These calculated values have been blurred a little, so none is exact

Compound  Space group  System  Theory  Remark  Result
polar orthorhombic hafnium dioxide  Pca21  strontium replacing hafnium neighboring lanthanum replacing hafnium  approximate HSE06  the host may rearrange around La_Hf–Sr_Hf(0)  transition level above valence band (0/-1) 0.52 eV
4H-silicon carbide  P63mc  gallium diffusing interstitially, q = +1  approximate HSE06  -  migration barrier (within the (0 0 1) plane) 2.27 eV
α-quartz SiO2  P3221  B on Si's site next to Mg on Si's site  approximate HSE06  B_Si–Mg_Si(-3) may not be converged  binding energy (positive if they attract) (Fermi level at the conduction band's bottom) -1.91 eV
diamond-cubic carbon  Fd-3m  copper diffusing interstitially, q = 0, unpaired electrons: 1  approximate HSE06  -  migration barrier (in all three dimensions) 0.5 eV
wurtzite aluminum nitride  -  carbon replacing nitrogen neighboring boron replacing aluminum  approximate HSE06  -  transition level above valence band (+2/0) 1.24 eV
bixbyite In2O3  Ia-3  Hf on In's site next to N on O's site  approximate HSE06  -  transition level above valence band (+1/0) 1.31 eV
baddeleyite (zirconium oxide)  -  oxygen vacancy neighboring magnesium replacing zirconium  approximate HSE06  -  binding energy (positive if they attract) (between neutral defects) 6.04 eV
corundum (aluminium oxide)  -  nitrogen replacing oxygen neighboring carbon replacing oxygen  approximate HSE06  -  binding energy (positive if they attract) (C_O(0) + N_O(-1) → C_O–N_O(-1)) 0.93 eV